Surrogate-model predictions

Within estimated r²SCAN+rVV10, P2_1/m ZrTe3(001) on Pm-3m SrMg(100) is found to have a work of separation per unit area of 1.5 J/m².